Machine-learning estimates, not calculations

The Ba_Hf-N_i complex in m-HfO2 was studied in ML-predicted HSE06 (remark: shallow levels aren't counted), where its position of the 0/-1 level above the VBM equals 2.4 eV.

Be substituting for In and N substituting for O on neighbouring sites in bixbyite In2O3 was studied in estimated HSE06, where its fixed-charge binding energy (q = -1) equals 0.27 eV.

Zn substituting for Ge and one Ag atom in place of a host Ge atom on neighbouring sites in tetragonal GeO2 was studied in estimated HSE06 (remark: shallow levels aren't counted), where its energy of the -1/-2 transition above the valence band top equals 1.43 eV.

The F_N-Y_Ga pair in wurtzite GaN [P63mc] was studied in ML-estimated HSE06, where its E_B (neutral) equals 0.8 eV.